Estimated by a model fitted to DFT

film of PrMg (110) on PbS (100)
functional: ML-r²SCAN+rVV10
remark: this method failed a lab check: work of separation
work of separation: 1.54 J/m^2

film of NbPd3 (001) on Zr2Ni (110)
functional: ML-r²SCAN+rVV10
work of separation: 4.14 J/m^2

Fe(110) on PdCoO2(01−11) (delafossite structure)
functional: ML-r²SCAN+rVV10
remark: this method has passed no lab check, and failed one on pairs that react
work of separation: 3.17 J/m^2

Sn (100)/Ti-terminated 211 MAX-type Ti2SC (0001) stack
functional: ML-r²SCAN+rVV10
remark: this method has passed no lab check, and failed one on pairs that react
work of separation: 3.47 J/m^2

film of Zr (10-10) on ZrB12 (110)
functional: ML-r²SCAN+rVV10
work of separation: 5.15 J/m^2

Pa-3 PtAs2(100) on Pnma SrSnO3(010)
functional: ML-r²SCAN+rVV10
work of separation: 1.48 J/m^2

film of Cr3C2 (001) on CaTiO3 (010)
functional: ML-r²SCAN+rVV10
remark: this method failed a lab check: work of separation
work of separation: 2.9 J/m^2

Fd-3m TiW(100) [bcc (100)] on Pbca HfO2(010)
functional: ML-r²SCAN+rVV10
remark: this method failed a lab check: work of separation
work of separation: 2.66 J/m^2